Estimates, from a fitted model

# ML-estimated band gap energy [electron-volts]; ML-estimated incompressibility [gigapascals]; ML-estimated formation enthalpy [eV per atom]; ML-estimated highest optical mode frequency [cm⁻¹]; ML-estimated volume per atom [Å³]
AuH5N2F4, 3.46, 16.7, -0.80, 2651, 10.44
AgGa<sub>0.4</sub>In<sub>0.6</sub>Se<sub>2</sub>, 1.47, 47.5, -0.48, 248, 26.0
Cd2 Na4 Pb4 S14 W1, 1.97, 25.5, -0.69, 429, 25.5
AgZn2Ga0.15In0.85Te4, 1.27, 42.0, -0.42, 196, 29.9
O1 Pb2 Te1 [Fm-3m], 0.65, 43.6, -0.74, 258, 25.9
KPr<sub>0.77</sub>BiFe<sub>1.23</sub>O<sub>5</sub>, 2.03, 94, -2.1, 665, 14.40
Ce1 O1 S2 Ta1, 0.63, 117, -2.3, 533, 18.41
Ba1 Ce2 Se4, 1.89, 54, -2.3, 200, 28.5